rhombohedral Ba6SrZr(BO3)6 (space group R-3), F_Sr center; ML-r2SCAN with HSE06 band edges (remark: further charges may be stable); ε(+/0) − E_v: 0.83 eV
tetragonal Ca3Ag4In (space group P4/mmm); ML-r2SCAN; estimated bandgap: 0.00 eV
Sr4CaLuCuSe2S5 (space group P-1); ML-r2SCAN (remark: without LO-TO splitting); highest Γ-point phonon frequency: 282 cm-1
rhombohedral La2CdGeB6F30 (space group R-3), P_i center, at the chemical potential limit most favorable to the defect; ML-r2SCAN with HSE06 band edges (remark: further charges may be stable); energy of defect formation with the Fermi level at the gap centre: 3.63 eV